compound; symmetry; system; theory; remark; result
AuAl3C3; #194; Va(C) center, defect formation energy minimized over growth conditions; ML-r²SCAN with HSE06 band edges; further charges may be stable; defect formation energy with E_F halfway between the VBM and CBM 1.61 eV
olivine-type dicalcium germanate; -; H(i) center, defect formation energy minimized over growth conditions; ML-r²SCAN with HSE06 band edges; further charges may be stable; defect formation energy with E_F halfway between the VBM and CBM 0.60 eV
ZnCdTe2; #122; N(Te) center; an ML model of the study of a defect (r²SCAN, against HSE06's band edges); further charges may be stable; E_f(defect) at E_F = (E_V + E_C)/2 for the most favorable chemical potentials 2.17 eV
Sn7GeO16; Immm; F on O's site; an ML model of the study of a defect (r²SCAN, against HSE06's band edges); further charges may be stable; E_f(defect) at E_F = (E_V + E_C)/2 for the most favorable chemical potentials -1.09 eV
Be3MgNb2O9; Pmmm; Nb on Mg's site, in the growth that favours it most; ML-r²SCAN with HSE06 band edges; further charges may be stable; defect formation energy with E_F halfway between the VBM and CBM -2.28 eV
SrFe2GeS4; #152; Al(Ge) center, defect formation energy minimized over growth conditions; ML-r²SCAN with HSE06 band edges; further charges may be stable; defect formation energy with E_F halfway between the VBM and CBM 1.14 eV
B2AsP; #33; Ni(i) center; an ML model of the study of a defect (r²SCAN, against HSE06's band edges); further charges may be stable; E_f(defect) at E_F = (E_V + E_C)/2 for the most favorable chemical potentials 3.18 eV
KYb(SO4)2; #2; Li(i) center; an ML model of the study of a defect (r²SCAN, against HSE06's band edges); further charges may be stable; E_f(defect) at E_F = (E_V + E_C)/2 for the most favorable chemical potentials 0.44 eV